Estimates, from a fitted model

Columns: ML-estimated bandgap [eV]; ML-estimated hardness H [HV]
Nd3In5Hg2Se8S6: 1.80 240
AsClO4Se3: 2.97 200
Sn0.45Ge0.55Se: 0.95 100
CuInSe1.91Te0.09: 0.98 220
CsSrAsS4: 2.87 130
Dy0.02Er0.98Cl3: 6.32 110
BiTeAsI2: 0.79 80
Sc(AgSe)3: 0.86 110
KLi3TiSe4: 2.29 170
K6CuTe4 [P63mc]: 2.13 75
CsSn0.14Ge0.86Cl3: 3.15 80
Ca6Mg7F26: 11.48 290
Zn0.995Cr0.005O: 3.29 460
CsGdZn0.97Cd0.03Te3: 2.10 140
Se2I: 1.54 70
Ba2YNbS6: 1.49 290
Sn0.9Ge0.1Se: 0.84 80
BaLaPO: 1.48 420
ErCdAgSe3: 1.80 140
Sn0.87Co0.13O2: 3.36 1100
Zn2SnS4: 2.59 270
AgCeSe4: 1.13 200
PbMo0.94W0.06O4 [I41/a]: 3.57 240
Ba3Sn0.1Bi2.9Se8: 0.87 120
BiOBr0.2I0.8: 1.72 140
Y3Mn0.02SiNi0.48S7 [P63]: 1.98 502
CsErZnS3: 3.33 240
HoZrNbO6: 4.17 743
Pb0.75Ba0.25Cl2: 4.42 43
KYS1.8Se0.2: 3.73 210
CeCo4P12 [Im-3]: 0.18 1300
Mg0.97Ga1.584Al0.396O4: 5.76 1400